Estimated by a model fitted to DFT

Crystal; Symmetry; Case; Functional; Result
alpha-aluminium oxide; R-3c, #167; Fe_Al-Ge_Al associate; ML-estimated HSE06 hybrid DFT; pair binding energy for Fe_Al^+ + Ge_Al^+ → (Fe_Al–Ge_Al)^2+ (energy released on pairing) -0.41 eV
zinc(II) oxide; -; Ga_O-Vac_Zn associate; surrogate HSE06 hybrid DFT; pair binding energy for Ga_O^3+ + Vac_Zn^2- → (Ga_O–Vac_Zn)^+ (energy released on pairing) 5.25 eV
2H-molybdenum(IV) sulfide; -; N_S-C_i associate; surrogate HSE06 hybrid DFT; pair binding energy for neutral pair from neutral constituents (energy released on pairing) 2.61 eV
4H-carborundum; P63mc, #186; Be_Si-Se_Si associate; ML-HSE06 hybrid DFT; pair binding energy for EF at midgap (energy released on pairing) 2.04 eV
h-BN; P63/mmc; Mn on B's site next to a vacancy of B; ML-predicted HSE06 hybrid DFT; pair binding energy for Mn_B^+ + Vac_B^0 → (Mn_B–Vac_B)^+ (energy released on pairing) 3.22 eV
alpha-quartz SiO2; P3221; Si on O's site next to interstitial F; ML-predicted HSE06 hybrid DFT; pair binding energy for neutral pair from neutral constituents (energy released on pairing) 3.76 eV
hexagonal lanthanum(III) oxide; -; Y_La-K_i associate; surrogate HSE06 hybrid DFT; pair binding energy for EF at midgap (energy released on pairing) 0.23 eV
carbon; Fd-3m, #227; Be_C-Nb_C associate; surrogate HSE06 hybrid DFT; pair binding energy for Be_C^- + Nb_C^+ → (Be_C–Nb_C)^0 (energy released on pairing) 3.44 eV
β-Ga2O3; C2/m; Sn on Ga's site next to Sr on Ga's site; estimated HSE06 hybrid DFT; pair binding energy for Sn_Ga^+ + Sr_Ga^0 → (Sn_Ga–Sr_Ga)^+ (energy released on pairing) 0.11 eV
cubic yttrium(III) oxide; -; Al_Y-Sn_Y associate; ML-HSE06 hybrid DFT; pair binding energy for Al_Y^- + Sn_Y^2- → (Al_Y–Sn_Y)^3- (energy released on pairing) 0.33 eV
HfO2; Pca21; Be on Hf's site next to interstitial Mn; ML-predicted HSE06 hybrid DFT; pair binding energy for Be_Hf^2- + Mn_i^2- → (Be_Hf–Mn_i)^4- (energy released on pairing) 0.17 eV
aluminium nitride; -; As_N-Zn_Al associate; ML-estimated HSE06 hybrid DFT; pair binding energy for As_N^2+ + Zn_Al^0 → (As_N–Zn_Al)^2+ (energy released on pairing) 2.26 eV